At the ML-r2SCAN+U level, NdV3Cr2O11 (space group Cmcm) (remark: 4f levels left out) shows a predicted gap slope with log volume of 0.88 eV.